Estimated by a model fitted to DFT

crystal & functional & remark & work per unit area to separate the interface into two free surfaces [J m-2] \\
\hline
LaZn(111) on top of Ti₂O₃(112̄0) & ML-predicted r2SCAN+rVV10 & - & 1.57 \\
Fm-3m Cu(111) on R-3m TlErS2(0001) & ML-predicted r2SCAN+rVV10 & this method failed a lab check: work of separation & 0.65 \\
ZnSnP₂(110) on top of Se(101̄0) & ML-predicted r2SCAN+rVV10 & - & 0.37 \\
ZrTe₃(001) on top of Bi(0001) & ML-predicted r2SCAN+rVV10 & - & 0.4 \\